BeTe(110)–Ti5Ge3 interface
functional: ML-DFT (r2SCAN)
interface energy: 0.9 J/m²

Cd2SeTe(110)–LaRh3 interface
functional: ML-DFT (r2SCAN)
interface energy: -0.4 J/m²

GaAs(001)–OsO2 interface
functional: ML-DFT (r2SCAN)
interface energy: -1.3 J/m²

ZnTe(001)–V3Ge interface
functional: ML-DFT (r2SCAN)
interface energy: 1.2 J/m²

CdS(000-1)–LaIr5 interface
functional: ML-DFT (r2SCAN)
interface energy: -1.0 J/m²

Si(111)–TaPt2 interface
functional: ML-DFT (r2SCAN)
interface energy: 0.1 J/m²

YCu2 on AlGaN2(000-1)
functional: ML-DFT (r2SCAN)
interface energy: 0.4 J/m²

InGaAs2(001)–HfW2 interface
functional: ML-DFT (r2SCAN)
interface energy: 0.5 J/m²